an ML model of the study of a defect (r2SCAN+rVV10, against HSE06's band edges) predicts that hydrogen at an interstitial site (H$_{i}$) in orthorhombic Cs$_{3}$CaSn$_{2}$Br$_{9}$ (Pnma, orthorhombic) (remark: further charges may be stable) has a formation energy of the defect with the Fermi level at mid-gap, under growth conditions that favour it of 1.54 eV.

ML-r2SCAN with HSE06 band edges gives the oxygen vacancy (V$_{O}$) in tetragonal potassium tetraperoxochromate(V) (K$_{3}$Cr(O$_{2}$)$_{4}$) (I$\bar{4}$2m, tetragonal) (growth conditions most conducive to defect formation) (remark: further charges may be stable) a defect formation energy with E$_{F}$ halfway between the VBM and CBM of 0.40 eV.

ML-r2SCAN+rVV10 with HSE06 band edges gives Mg on Cu's site in La3CuGeSe7 (P63) (in the growth that favours it most) (remark: further charges may be stable) a defect formation energy with E$_{F}$ halfway between the VBM and CBM of 0.46 eV.

ML-r2SCAN with HSE06 band edges gives Lu on Ta's site in Ta2O5 (C2/c) (in the growth that favours it most) (remark: further charges may be stable) a defect formation energy with E$_{F}$ halfway between the VBM and CBM of 1.66 eV.